Predictions of a model fitted to DFT for known or invented materials

With ML-DFT-r2SCAN, we obtain for TiRh6In [P4/mmm] a Poisson's ratio (μ) of 0.307.
With ML-DFT-r2SCAN, we obtain for HfTi2Ag3Te2Se4 [P4/mmm] a Poisson's ratio (μ) of 0.318.
With ML-DFT-r2SCAN, we obtain for SrPd3Si5 [R3m] a Poisson's ratio (μ) of 0.363.
Calculations on Mg2Zn2Hg2Se3S3 [P2_1/c] with ML-DFT-r2SCAN yield a Poisson's ratio (μ) of 0.348.
Calculations on Hf3PtRhLaFe3 [P-6] with ML-DFT-r2SCAN yield a Poisson's ratio (μ) of 0.349.
Calculations on La2IrCuAl4 [Amm2] with ML-DFT-r2SCAN yield a Poisson's ratio (μ) of 0.274.
With ML-DFT-r2SCAN, we obtain for AsMgIrO6 [P-31c] a Poisson's ratio (μ) of 0.272.
Calculations on Ni13Sn12Ir3Pt3Rh [Amm2] with ML-DFT-r2SCAN yield a Poisson's ratio (μ) of 0.344.
With ML-DFT-r2SCAN, we obtain for Ni8CuS8 [Fm-3m] a Poisson's ratio (μ) of 0.322.
With ML-DFT-r2SCAN, we obtain for Ti5Co6Cu [Immm] a Poisson's ratio (μ) of 0.269.
Calculations on Ba2BiF2 [I4/mmm] with ML-DFT-r2SCAN yield a Poisson's ratio (μ) of 0.288.
Calculations on Zn4Pt2InP [P-6m2] with ML-DFT-r2SCAN yield a Poisson's ratio (μ) of 0.387.